{"formula": "IrTe2 contact to single-layer phosphorene", "xc": "ML-r2SCAN+rVV10 with HSE06 band edges", "remark": "this method failed a lab check", "n-type SBH [eV]": 1.07}
{"formula": "Sn(101) contact to single-layer ZrS2", "xc": "ML-r2SCAN+rVV10 with HSE06 band edges", "remark": "this method failed a lab check", "n-type SBH [eV]": 0.32}
{"formula": "Hf(0001) contact to single-layer WSSe (S side down)", "xc": "ML-r2SCAN+rVV10 with HSE06 band edges", "remark": "this method failed a lab check", "n-type SBH [eV]": 0.76}
{"formula": "1T-TaS2 contact to single-layer PtS2", "xc": "ML-r2SCAN+rVV10 with HSE06 band edges", "remark": "this method failed a lab check", "n-type SBH [eV]": 0.96}